A fitted model's guesses for real and hypothetical materials (not calculations)

## ZnS(001)/LaPd3 interface
ML-DFT-r2SCAN results
interface energy: -0.30 J/m²

## Si6Ni12B2Ir11 (P-3m1)
ML-DFT-r2SCAN results
phonon-limited resistivity at 300 K: 31.8 μΩ cm

## B2 N1 P1(101) slab (I-42d, no. 122), from the bulk band edges
ML-DFT-HSE06 results
ionization energy: 6.23 eV

## ErPt3 on 6H-SiC(0001)
ML-DFT-r2SCAN results
interface energy: 1.13 J/m²

## interface between Ni(111) and LaInO3(010)
ML-r2SCAN+rVV10 with HSE06 band edges results
electron barrier: 1.99 eV

## N6 Ta1 Ti5(10-1) slab (C2/m, no. 12)
ML-DFT-r2SCAN results
surface energy: 1.48 J/m2

## P3 Tm5 (P4/nmm, no. 129)
ML-DFT-PBEsol results
phonon-limited resistivity at 300 K: 42.1 μΩ cm

## C35H24N2O14Ga2 (P-1, no. 2)
ML-r2SCAN+rVV10 results
mean electron effective mass: 11.2 m_e

## Fe2 La1 P2 (I4/mmm, no. 139)
ML-r2SCAN, quasi-harmonic to first order results
mean linear thermal expansion at 300 K by r2SCAN: 10.9 10⁻⁶/K

## Pt3Ni on HfO2, with 7 O/nm² at the interface
ML-DFT-r2SCAN results
remark: a learned potential made the glass
unrelaxed work of separation: 2.18 J/m²

## In0.1875Al0.8125As0.9375Sb0.0625/GaAs, coherently strained to (001)-oriented InP
ML-HSE06+SOC results
remark: this method failed a lab check
electron barrier from the first layer into the second: -0.56 eV

## AlP(110)/Mo3Ge interface
ML-DFT-r2SCAN results
interface energy: 1.49 J/m²

## amorphous Ta39Bi37Ge14La10 oxide
ML-r2SCAN+rVV10 results
remark: a learned potential made the glass
Young's modulus: 68 GPa

## a-SiO2/(Tl,Ti)O_x/a-HfO2 (Tl:Ti = 75:25 in the interlayer)
ML-DFT-r2SCAN results
remark: a learned potential made the glass; this method failed a lab check; the HfO2 is largely crystalline
threshold shift: -0.995 V

## largely disordered BiY on amorphous Al2O3 with 7 O/nm² between them
ML-DFT-r2SCAN results
remark: a learned potential made the glass
unrelaxed work of separation: 2.99 J/m²

## C16H12O2(001) slab (P21, no. 4)
ML-DFT-r2SCAN results
ionization energy: 5.22 eV

## GaP/In0.4375Ga0.5625P on GaAs(001)
ML-HSE06+SOC results
remark: this method failed a lab check
hole barrier from the first layer into the second: 0.17 eV

## 3C-SiC(100)/Pd3Sn interface
ML-r2SCAN with HSE06 band edges results
remark: this method failed a lab check
electron barrier: 0.74 eV

## AlInAs2(100) (P-4m2) [zincblende (110)]/Zn2SnO4(101) (Imma) [spinel (111)] junction, fit 2
ML-r2SCAN+rVV10 with HSE06 band edges results
valence offset (film less substrate): 2.10 eV

## As2 Ba1 Si2 (P42mc, no. 105)
ML-DFT-r2SCAN results
static dielectric constant: 16.8

## 1L-WSSe (Se side down) on a Cu(111) electrode
ML-r2SCAN+rVV10 results
unrelaxed work of separation: 0.73 J/m²

## Ba2 O9 Pu3 (I23, no. 197)
ML-DFT-r2SCAN results
remark: without LO-TO splitting
highest zone-center phonon frequency: 654 cm-1

## Bi4As4O11S (R-3), (11-20) surface
ML-DFT-r2SCAN results
ionization energy: 5.08 eV

## InGaP2(110)/Zr2Si interface
ML-DFT-r2SCAN results
interface energy: 0.01 J/m²

## ZnAs2(100) (P21/c)/AlInN2(010) (Pmc21) [wurtzite (10-10)] junction, fit 2
ML-r2SCAN+rVV10 with HSE06 band edges results
valence offset (film less substrate): 1.57 eV

## O6 Rb4 (Fdd2, no. 43)
ML-DFT-r2SCAN results
formation energy: -0.88 eV/atom

## PbTi(VO4)2 (C2/c)
ML-DFT-r2SCAN results
mean electron effective mass: 2.54 m_e

## Cl20 K6 La2 S2 Ti3 (Fm-3m, no. 225)
ML-r2SCAN+rVV10 results
mean electron effective mass: 5.9 m_e

## NaSbO3/KNb0.5Sb0.5O3 on GdScO3(001)
an ML model of a dielectric-dependent hybrid+SOC results
remark: this method failed a lab check
electron barrier from the first layer into the second: 1.84 eV

## melt-quenched amorphous SnO2-GeO2-In2O3 (molar ratio 66:27.7:6.4)
ML-r2SCAN+rVV10 results
remark: a learned potential made the glass
Young's modulus: 110 GPa

## Ca23 Hf4 O32 Pd1 (Cmmm, no. 65)
ML-DFT-r2SCAN results
predicted band gap: 1.59 eV

## Sr0.5Pb0.5Sn0.75Ti0.25O3/BiAl0.75Ga0.25O3 on SrSnO3(001)
an ML model of a dielectric-dependent hybrid+SOC results
remark: this method failed a lab check
hole barrier from the first layer into the second: 0.03 eV